Machine-learning estimates, not calculations

Crystal & Symmetry & Case & Theory & Result \\
\hline
MgO & Fm-3m & interstitial tin diffusion, rock-salt, charge 0 & ML-HSE06 & activation energy for migration 0.52 eV \\
ZrN & Fm-3m & Ru(N) diffusing via V(N), rock-salt & ML-predicted r2SCAN & kinetic barrier to long-range diffusion 4.31 eV \\
YF3 & - & interstitial Pt atoms with charge 0, orthorhombic & ML-predicted r2SCAN & migration barrier 1.09 eV \\
β-Si3N4 & - & +3 state of Fe interstitial & ML-r2SCAN & activation energy for migration 0.54 eV \\
TiO2 & P42/mnm & migration of interstitial iron, rutile, charge +1 & ML-predicted HSE06 & kinetic barrier to long-range diffusion 0.55 eV \\
bixbyite In2O3 & - & Nb_In-V_In pair in the -1 charge state & surrogate HSE06 & migration barrier 3.15 eV \\
GeO2 & P3121 & Co migration by the interstitial mechanism, α-quartz, charge +1 & surrogate HSE06 & activation energy for migration 0.28 eV \\
TiC & - & Ti-site Br with an adjacent Ti vacancy, rock-salt & ML-estimated r2SCAN & diffusion barrier 4.82 eV \\
BN & - & interstitial Ge atoms in charge state +4, zinc-blende & surrogate HSE06 & migration barrier 3.47 eV \\
θ-Al2O3 & - & +2 state of Ag_int & surrogate HSE06 & kinetic barrier to long-range diffusion 0.52 eV \\
HfO2 & P21/c & 0 state of interstitially diffusing Fe, monoclinic & ML-r2SCAN & rate-limiting migration barrier 2.32 eV \\
Si & - & interstitial I atoms [-1], diamond-cubic & estimated HSE06 & rate-limiting migration barrier 1.31 eV \\